Crystal & Space group & System & Theory & Remark & Transition level above valence band (+1/0) [eV] \\
\hline
Pb2ZrTiO6 & R3m & F on O's site & ML-HSE06 & further charges may be stable & 3.2 \\
OsMo$_{7}$Se$_{16}$ & P1 & molybdenum-on-osmium antisite & ML-HSE06 & further charges may be stable & 0.4 \\
K$_{2}$Nb$_{3}$SbO$_{11}$ & C2 & missing oxygen atom & ML-HSE06 & further charges may be stable & 3.7 \\
GaP & Pnma & phosphorus self-interstitial & ML-DD-RSH-CAM & further charges may be stable & 0.7 \\
WSeS & P-3m1 & missing tungsten atom & ML-r2SCAN+rVV10 with HSE06 band edges & further charges may be stable & 0.0 \\
Cu$_{2}$ScAlO$_{4}$ & P-3m1 & cobalt replacing copper & ML-r2SCAN with HSE06 band edges & further charges may be stable & 1.1 \\
BeSnAs2 & I-42d & Sn on Be's site & ML-r2SCAN with HSE06 band edges & further charges may be stable & 1.3 \\
Y$_{3}$SmO$_{6}$ & R-3 & oxygen self-interstitial & ML-HSE06 & further charges may be stable; 4f levels left out & 0.7 \\
AgInO$_{2}$ & R-3m & selenium replacing oxygen & ML-HSE06 & further charges may be stable & 0.2 \\
CuMg2InS4 & I-42m & N on S's site & ML-r2SCAN with HSE06 band edges & further charges may be stable & 0.4 \\
AgAlO2 & Pna21 & interstitial H & ML-DD-RSH-CAM & further charges may be stable & 3.6 \\
Na$_{5}$AgGeP$_{3}$ & Pmn2$_{1}$ & oxygen replacing phosphorus & ML-HSE06 & further charges may be stable & 0.7 \\